Machine-learning estimates, not calculations

According to ML-estimated r²SCAN+rVV10, Ho(10-10) deposited on PtGe(101) has a separation work of 3.74 J m-2.
According to ML-estimated r²SCAN+rVV10, Pnnm CrB4(001) on R-3m SmSI(0001) (remark: this method failed a lab check: work of separation) has a separation work of 0.51 J m-2.
According to ML-estimated r²SCAN+rVV10, SrTl(110) deposited on RbDyO2(10-11) (remark: this method failed a lab check: work of separation) has a separation work of 0.97 J m-2.
According to ML-estimated r²SCAN+rVV10, Cu3Sn(001) deposited on Bi2MoO6(100) (remark: this method failed a lab check: work of separation) has a separation work of 0.63 J m-2.